A fitted model's guesses for real and hypothetical materials (not calculations).

When ZrTi3Cu10Ir10 (P21/m) is calculated with ML-DFT-r2SCAN, the optical dielectric constant (imaginary part, 633 nm) is 31.4. We ran ML-DFT-r2SCAN on CaLa9Ge2IrRu22 (C2/m) and found that its optical dielectric constant (imaginary part, 633 nm) is 28.6. When BaNiZn9 (P63/mmc) is calculated with ML-DFT-r2SCAN, the optical dielectric constant (imaginary part, 633 nm) is 24.3. When GdRu2 (Imma) is calculated with ML-DFT-r2SCAN, the optical dielectric constant (imaginary part, 633 nm) is 33.4. When LaMgPd (P-62m) is calculated with ML-DFT-r2SCAN, the optical dielectric constant (imaginary part, 633 nm) is 14.3. When HoMo2S (Pnma) is calculated with ML-DFT-r2SCAN, the optical dielectric constant (imaginary part, 633 nm) is 24.2. We ran ML-DFT-r2SCAN on Ti3FeC2As2 (P3m1) and found that its optical dielectric constant (imaginary part, 633 nm) is 19.8. We ran ML-DFT-r2SCAN on CoMn3N4 (Pmma) and found that its optical dielectric constant (imaginary part, 633 nm) is 16.5. When La3Ni2IIn3 (P-62m) is calculated with ML-DFT-r2SCAN, the optical dielectric constant (imaginary part, 633 nm) is 19.6. We ran ML-DFT-r2SCAN on Y2HfMn12P5Ru3 (I4/mmm) and found that its optical dielectric constant (imaginary part, 633 nm) is 21.6. We ran ML-DFT-r2SCAN on Y4PSe3 (I4/mmm) and found that its optical dielectric constant (imaginary part, 633 nm) is 1.7. When Ta7Ir9 (P-1) is calculated with ML-DFT-r2SCAN, the optical dielectric constant (imaginary part, 633 nm) is 27.7. When Mn3Ni4ZrS12 (Im-3) is calculated with ML-r2SCAN+U, the optical dielectric constant (imaginary part, 633 nm) is 12.9. When Pd8AlZr2 (Immm) is calculated with ML-DFT-r2SCAN, the optical dielectric constant (imaginary part, 633 nm) is 23.2. When Zr2MgP (R-3m) is calculated with ML-DFT-r2SCAN, the optical dielectric constant (imaginary part, 633 nm) is 19.1. When Ba6PtAgIn (P312) is calculated with ML-DFT-r2SCAN, the optical dielectric constant (imaginary part, 633 nm) is 7.9. When Ta4Mo4Pd (I4/mmm) is calculated with ML-DFT-r2SCAN, the optical dielectric constant (imaginary part, 633 nm) is 31.5. We ran ML-DFT-r2SCAN on La2AgCa7 (I4/mcm) and found that its optical dielectric constant (imaginary part, 633 nm) is 8.9. We ran ML-DFT-r2SCAN on Ca4CdIn2Hg14Ir7Ru4 (P1) and found that its optical dielectric constant (imaginary part, 633 nm) is 21.6. When Pd2RuCu3Ga4 (P-4m2) is calculated with ML-DFT-r2SCAN, the optical dielectric constant (imaginary part, 633 nm) is 19.3. When Ca2ScO4 (I4/mmm) is calculated with ML-DFT-r2SCAN, the optical dielectric constant (imaginary part, 633 nm) is 0.9. We ran ML-DFT-r2SCAN on Y6CoC2 (P-62m) and found that its optical dielectric constant (imaginary part, 633 nm) is 14.8. When Y10Zr2Sn9Sb9 (R3m) is calculated with ML-r2SCAN+rVV10, the optical dielectric constant (imaginary part, 633 nm) is 18.8. We ran ML-DFT-r2SCAN on Al5Ti3 (Cmmm) and found that its optical dielectric constant (imaginary part, 633 nm) is 22.7. When La12Ni6Ag (Im-3) is calculated with ML-DFT-r2SCAN, the optical dielectric constant (imaginary part, 633 nm) is 17.1. When Sr3Ag3AsP2 (P-62m) is calculated with ML-DFT-r2SCAN, the optical dielectric constant (imaginary part, 633 nm) is 5.3. We ran ML-DFT-r2SCAN on Sr2Ga6Zn (P-3m1) and found that its optical dielectric constant (imaginary part, 633 nm) is 22.5. When Si8GeSb2 (C2/m) is calculated with ML-DFT-r2SCAN, the optical dielectric constant (imaginary part, 633 nm) is 9.5. When Fe2MoLa (Fm-3m) is calculated with ML-DFT-r2SCAN, the optical dielectric constant (imaginary part, 633 nm) is 25.7. When Y5Mn4Co4 (P-3m1) is calculated with ML-DFT-r2SCAN, the optical dielectric constant (imaginary part, 633 nm) is 20.7. We ran ML-DFT-r2SCAN on SrAu5Zn (Imm2) and found that its optical dielectric constant (imaginary part, 633 nm) is 15.5. When Ta7Nb2W7 (P2) is calculated with ML-DFT-r2SCAN, the optical dielectric constant (imaginary part, 633 nm) is 19.9.